Surrogate-model predictions

formula, symmetry, system, functional, remark, result
ZrSiO4, I41/amd, Ag on Si's site next to Be on Si's site, ML-HSE06, -, "association energy ((Ag(Si)-Be(Si))²⁺ formed from Ag(Si)⁺ + Be(Si)⁺, isolated defects minus complex) 0.93 eV"
zinc-blende ZnTe, -, zinc interstitial neighboring silicon at the zinc position, ML-HSE06, shallow levels aren't counted, (0/2-) level relative to the valence band maximum 2.16 eV